Within ML-DFT-HSE06, Li3As4OI2Cl4F7 (P1) is found to have an optical dielectric constant of 2.80.
Within ML-DFT-r2SCAN, Hf2Zr3TiO12 (P-1) is found to have a clamped-ion permittivity ε∞ computed with the r2SCAN functional of 5.06.